None of the values below was calculated or measured; each is a machine-learned estimate of what the named method would yield. Some random noise has been added.

Density functional theory with surrogate HSE06 puts the pairing energy (neutral pair from neutral constituents, energy cost of separating the pair) for a C-on-As substitution paired with interstitial Mn in GaAs at 1.54 eV.
Method: surrogate HSE06; property: binding energy (neutral defects, positive if bound); structure: Se at the O position next to Hf at an interstitial site (Se<sub>O</sub>–Hf<sub>i</sub>) in α-quartz germanium(IV) oxide (P3<sub>1</sub>21, #152); value: -1.5 eV.
With exchange and correlation described by surrogate HSE06, the binding energy (positive if they attract) (between neutral defects) for a vacancy of O next to B on Ce's site in ceria (CeO2) (Fm-3m) is 0.88 eV.
The surrogate HSE06 data give the association energy (isolated defects minus complex) for neutral pair from neutral constituents for a S–Br defect pair (S_i–Br_N) in h-BN as 7.1 eV.
